Surrogate-model predictions

Compound & Functional & Remark & Result \\
\hline
P$\bar{6}$m2 NbN(10$\bar{1}$0)/Fd$\bar{3}$m ZnAl$_2$O$_4$(100) & estimated r2SCAN+rVV10 & this method failed a lab check: work of separation & work of separation (WoS) 1.49 J/m² \\
Cmcm SrSn(001)/Fm$\bar{3}$m CoSi$_2$(111) & estimated r2SCAN+rVV10 & - & work of separation (WoS) 1.62 J/m² \\
P4$_1$32 Mo$_3$Al$_2$C(110)/Fm$\bar{3}$m Al(110) & estimated r2SCAN+rVV10 & - & work of separation (WoS) 3.2 J/m² \\
Cmcm NiB(010)/Fm$\bar{3}$m Xe(110) & estimated r2SCAN+rVV10 & this method failed a lab check: work of separation & work of separation (WoS) 0.2 J/m² \\
I4/mmm TiAl$_3$(112)/Cmc2$_1$ Si$_2$N$_2$O(110) & estimated r2SCAN+rVV10 & this method failed a lab check: work of separation & work of separation (WoS) 2.17 J/m² \\
P2$_1$3 RhSi(100)/F$\bar{4}$3m GaN(100) & estimated r2SCAN+rVV10 & this method failed a lab check: work of separation & work of separation (WoS) 4.02 J/m² \\
P2$_1$/m HfTe$_3$(001)/C2/c Ba$_2$ZnO$_3$(001) & estimated r2SCAN+rVV10 & this method failed a lab check: work of separation & work of separation (WoS) 0.48 J/m² \\
P63/mmc Tl(0001) on Pm-3m LaMg(100) & estimated r2SCAN+rVV10 & - & work of separation (WoS) 1.68 J/m² \\
Pnma Sb$_2$Se$_3$(100)/R$\bar{3}$m NaInS$_2$(10$\bar{1}$4) & estimated r2SCAN+rVV10 & - & work of separation (WoS) 0.29 J/m² \\
P4$_2$/mnm RuO$_2$(100)/Pnma YF$_3$(010) & estimated r2SCAN+rVV10 & this method failed a lab check: work of separation & work of separation (WoS) 1.5 J/m² \\
Pm$\bar{3}$m PrCd(110)/Fm$\bar{3}$m Pd(100) & estimated r2SCAN+rVV10 & - & work of separation (WoS) 3.99 J/m² \\
P63/mmc Hf(0001) on Pm-3m YPd3(111) & estimated r2SCAN+rVV10 & - & work of separation (WoS) 3.8 J/m² \\
P-3m1 Ni2In3(0001) on P21/m PbTi3O7(001) & estimated r2SCAN+rVV10 & this method failed a lab check: work of separation & work of separation (WoS) 0.87 J/m² \\
Pm$\bar{3}$m LuMg(111)/I4/mmm Pa(101) & estimated r2SCAN+rVV10 & - & work of separation (WoS) 3.17 J/m² \\
Pm$\bar{3}$m TmTl(100)/C2/m Nb$_6$C$_5$(110) & estimated r2SCAN+rVV10 & - & work of separation (WoS) 3.43 J/m² \\
Cmcm TaB(010)/Fm$\bar{3}$m Au(111) & estimated r2SCAN+rVV10 & - & work of separation (WoS) 3.81 J/m² \\
Na(110) in contact with Nb-terminated NbB$_2$(0001) & estimated r2SCAN+rVV10 & this method has passed no lab check, and failed one on pairs that react & interfacial cleavage energy 1.34 J/m² \\
Im$\bar{3}$m Nb(111)/Im$\bar{3}$m Mo(111) & estimated r2SCAN+rVV10 & - & work of separation (WoS) 6.84 J/m² \\
Pm$\bar{3}$m VIr$_3$(111)/Pm$\bar{3}$m LuPd(110) & estimated r2SCAN+rVV10 & - & work of separation (WoS) 4.08 J/m² \\
I4/m Nb$_5$Te$_4$(100)/Fm$\bar{3}$m La(110) & estimated r2SCAN+rVV10 & - & work of separation (WoS) 1.77 J/m² \\
Fm$\bar{3}$m Au(100)/R$\bar{3}$m RbErS$_2$(0001) & estimated r2SCAN+rVV10 & this method failed a lab check: work of separation & work of separation (WoS) 0.39 J/m² \\
Pd(111) on SnO(001) (litharge structure) & estimated r2SCAN+rVV10 & this method failed a lab check: a work of adhesion's change between two substrates & interfacial cleavage energy 2.29 J/m² \\
P$\bar{3}$1m Ta$_2$N(10$\bar{1}$0)/Pm$\bar{3}$m FeNi$_3$(110) & estimated r2SCAN+rVV10 & - & work of separation (WoS) 4.21 J/m² \\
Fm-3m LaSe(100) on I4/m Ba2CaWO6(110) & estimated r2SCAN+rVV10 & this method failed a lab check: work of separation & work of separation (WoS) 1.73 J/m² \\
Ir(001) in contact with Ti-terminated Ti$_5$Si$_3$(0001) & estimated r2SCAN+rVV10 & this method has passed no lab check, and failed one on pairs that react & interfacial cleavage energy 5.37 J/m² \\
Ir(001) in contact with rock salt-type TaN(110) & estimated r2SCAN+rVV10 & this method has passed no lab check, and failed one on pairs that react & interfacial cleavage energy 4.78 J/m² \\
P6$_3$/mmc Ti$_2$AlN(0001)/Pm$\bar{3}$m NiAl(110) & estimated r2SCAN+rVV10 & - & work of separation (WoS) 4.55 J/m² \\
P6$_3$/mmc Os(0001)/Cmc2$_1$ Si$_2$N$_2$O(100) & estimated r2SCAN+rVV10 & this method failed a lab check: work of separation & work of separation (WoS) 2.65 J/m² \\
CuAu(101) in contact with MoSi-terminated Mo$_3$Si(001) & estimated r2SCAN+rVV10 & this method has passed no lab check, and failed one on pairs that react & interfacial cleavage energy 3.17 J/m² \\
I4/mmm La$_2$BiO$_2$(103)/Pm$\bar{3}$m AuZn(110) & estimated r2SCAN+rVV10 & - & work of separation (WoS) 1.31 J/m² \\
I4/mcm Nb$_5$Ge$_3$(101)/P6$_3$/mmc WSe$_2$(0001) & estimated r2SCAN+rVV10 & this method failed a lab check: work of separation & work of separation (WoS) 0.88 J/m² \\
R$\bar{3}$m Bi$_2$GeTe$_4$(0001)/R$\bar{3}$m MgAl$_2$Se$_4$(0001) & estimated r2SCAN+rVV10 & - & work of separation (WoS) 0.19 J/m² \\